Neural-network predictions for materials that may not exist (not calculations)

| compound | space group | theory | ρ [g/cm3] |
|---|---|---|---|
| RhPd2IrTl2S5 | P-3m1, no. 164 | ML-r²SCAN+rVV10 | 8.17 |